# ML estimates for materials that may not exist

Cu1 Mg1 O7 Ra3 Sn1 in Amm2, (1 1 3) surface plane by ML-DFT (r2SCAN) => surface formation energy 0.89 J/m^2
amorphous Hf30Si24Se46 by ML-r2SCAN+rVV10 (remark: a learned potential made the glass) => energy of formation ΔE_f -0.89 eV atom⁻¹
ordered AlGe0.5Si0.5Te in P-3m1, Ge vacancy (VGe) by ML-DD-RSH-CAM (remark: further charges may be stable) => acceptor ionization energy (0/-1) 0.52 eV
BeIn2SiS4 in P-1 by ML-r2SCAN+rVV10 => G-modulus 13.0 GPa
TiO2(100) [P4_2/mnm] with a monoclinic Y2SiO5(10-1) overlayer by ML-r2SCAN+rVV10 (remark: this method failed a lab check) => work per unit area to separate the interface into two free surfaces 1.07 J/m^2
elemental iron in P6_3/mmc, zirconium dissolved at low concentration by ML-DFT (r2SCAN) => solution energy relative to the elemental solute 0.46 eV
PrSI in Pca21, P on S's site by an ML model of the study of a defect (r2SCAN+rVV10, against HSE06's band edges) (remark: further charges may be stable) => energy of formation of the defect with the Fermi energy at the gap centre, in the growth limit that favours it 1.16 eV
As2 O2 Sr5 in Ima2 by ML-hybrid DFT (HSE06) => estimated electronic band gap 1.91 eV
Co4 Ga3 Ge1 in Im-3m by ML-r2SCAN, quasi-harmonic to first order => average linear CTE at 300 K (r2SCAN) 13.5 ×10⁻⁶ K⁻¹
Li4Mg3Sc6Pt3 in P63/mcm by ML-DFT (r2SCAN) => bulk modulus B_0 59 GPa
K1 O8 Pd1 Se2 in C2/m by ML-DFT (r2SCAN) => hole eff. mass 4.3 m₀
PdAu4O8 in P-1, Pd and Au on each other's sites, charge: 0 by ML-r2SCAN+U => formation energy of a close antisite pair 0.58 eV